# Neural-network predictions for possibly hypothetical materials (not simulated directly)

Compound & Functional & Remark & Density [g/cm³] \\
\hline
amorphous Al32Si54Se14 & ML-r2SCAN+rVV10 & a learned potential made the glass & 3.39 \\
amorphous Al89Te11 oxide & ML-r2SCAN+rVV10 & a learned potential made the glass & 3.62 \\
amorphous N5Ni3Ta38Zr54 & ML-r2SCAN meta-GGA & a learned potential made the glass & 9.93 \\
amorphous Si23Pb21Se56 & ML-r2SCAN+rVV10 & a learned potential made the glass & 4.78 \\
amorphous Al51Au49 oxynitride with 20% N & ML-r2SCAN+rVV10 & a learned potential made the glass & 6.78 \\
amorphous Al0.55Hf0.24Sc0.15Si0.06O1.65 & ML-r2SCAN+rVV10 & a learned potential made the glass & 5.06 \\
amorphous Co18Se23Si26Te33 & ML-r2SCAN+rVV10 & a learned potential made the glass & 4.50 \\
amorphous Ti89Te11 oxide & ML-r2SCAN+rVV10 & a learned potential made the glass & 4.13 \\
amorphous P64Co36 oxide & ML-r2SCAN+rVV10 & a learned potential made the glass & 3.19 \\
amorphous Ge47Sb29Se24 & ML-r2SCAN+rVV10 & a learned potential made the glass & 5.38 \\
amorphous Ge17Se26Ti57 & ML-r2SCAN+rVV10 & a learned potential made the glass & 5.09 \\
amorphous Ta0.92P0.08O2.5 & ML-r2SCAN+rVV10 & a learned potential made the glass & 7.00 \\
amorphous SiZrOxNy (Si:Zr = 60:40, O:N = 65:35) & ML-r2SCAN+rVV10 & a learned potential made the glass & 3.86 \\
amorphous Si72Sc28 oxide & ML-r2SCAN+rVV10 & a learned potential made the glass & 2.62 \\
amorphous Fe60P19Y21 & ML-r2SCAN meta-GGA & a learned potential made the glass & 6.06 \\
amorphous Na0.91Ge0.09O0.635 & ML-r2SCAN+rVV10 & a learned potential made the glass & 3.13 \\